Estimates, from a fitted model

ML-estimated polycrystalline bulk modulus [gigapascals]
CuCdSr3SbF7, 63
Cd4NiSb6O20, 165
CsMn0.95Cu0.05F4, 26.8
Bi3TeCl, 36.0
ReRbS4 (space group I41/a), 14.7
Ga0.99Ge0.01Mo3, 238
Mn2RbN7C4, 57
HSO3F, 9.9
Ti2AlC0.62N0.38, 153
W0.8Pt0.2Si2.06, 220
RhScBa3O6 (space group R-3c), 117
YbBi2Pt, 83
LaHO2 (space group Pnma), 76
Ni4GeN4, 202
Fe1.01Se0.85Te0.15, 36.3
NaHf3NbSi3O15, 126